Estimated by a model fitted to DFT

ferroelectric orthorhombic HfO2, C atom at an interstitial site next to a Mn_i interstitial
functional: surrogate HSE06
remark: shallow levels aren't counted
-3/-5 ionization level above the VBM: 5.89 eV